Estimates, from a fitted model

# ML-estimated band gap [eV]; ML-estimated average volume per atom [Å^3]; ML-estimated bulk modulus B [gigapascals]
CuAuTe = 0.63 20.9 59
Sr3Ge2Ag2Se8 = 1.93 26.0 41.9
Y0.8Ho0.2O1.4H0.2 = 4.88 13.51 137
BaCeNaS3 = 2.47 27.1 44.1
Pr2CdSe4 = 1.77 28.2 60
As0.1P0.9 = 0.39 19.95 27.4
LiNa3TiSe4 = 2.27 25.8 20.9
Gd4Al5S13 = 2.98 20.3 79
K2ZnIn6Ga2S14 = 2.77 24.4 33.2
NaSb(PO3)2 = 3.97 14.58 34.5
Na2.7K0.3AlSb2 (P-1, no. 2) = 1.16 29.2 23.9
Lu0.34Yb0.66VO4 = 3.67 12.94 145
K(AsS2)2 = 2.15 25.8 15.2
Li3ErSb2 = 0.53 20.9 45.5
Tb8Sb2S15 = 2.05 22.4 70
Al0.1Ga0.9Sb = 0.84 28.5 57